| Formula | Symmetry | Theory | Modulus of elasticity in shear [GPa] |
|---|---|---|---|
| Cu4MnSe4 | I-42m | ML-r²SCAN+rVV10 | 23.1 |
| Nb12CrGa5C6 | P-62m | ML-r²SCAN | 109 |
| Al3Mg | Pmma, orthorhombic | ML-r²SCAN | 35.7 |
| CsHf3Zr3Zn5AsSe6 | P4/nmm, tetragonal | ML-r²SCAN+rVV10 | 31.7 |
| MgReN3 | C2/c, monoclinic | ML-r²SCAN | 36.0 |
| Hg3FeS4 | P-43m | ML-r²SCAN | 15.3 |
| MnV2CrP4O16 | P-6c2, hexagonal | ML-r²SCAN+U | 54 |
| SrMgZn2Ga | P3m1 | ML-r²SCAN | 30.7 |
| C16H14CuIAg2S3 | P-1, triclinic | ML-r²SCAN+rVV10 | 6.0 |
| CdIrGa4Al | P4/mmm, tetragonal | ML-r²SCAN | 28.4 |
| OsAs2P2 | P21/c | ML-r²SCAN | 109 |
| Y2Co4GeSb3 | P-4m2, tetragonal | ML-r²SCAN | 47.4 |
| Y2Sc2Au2Se3 | C2/m, monoclinic | ML-r²SCAN | 32.9 |
| C2H4N8O2K2 | P21/c | ML-r²SCAN+rVV10 | 11.5 |
| Mg2Al4ZrGeN8 | P1, triclinic | ML-r²SCAN | 91 |
| Mg2Ti3AlAg5Pt | P1, triclinic | ML-r²SCAN | 38.7 |
| Pb2CaPd3O6 | Fmmm | ML-r²SCAN+rVV10 | 24.4 |
| Sr3ScSn2O9 | P-3m1, trigonal | ML-PBEsol | 81 |
| Ca2ZrAlZn8Ni5 | C2, monoclinic | ML-r²SCAN | 42.5 |
| CuGaAl | P4/nmm, tetragonal | ML-PBEsol | 45.0 |
| Sc2CaAu2 | P4/mmm, tetragonal | ML-r²SCAN | 28.4 |
| C9H3N3 | C2/c, monoclinic | ML-r²SCAN+rVV10 | 5.7 |
| TiIrFe | F-43m, cubic | ML-r²SCAN+rVV10 | 66 |
| In2GeN | P63/mmc, hexagonal | ML-r²SCAN | 32.4 |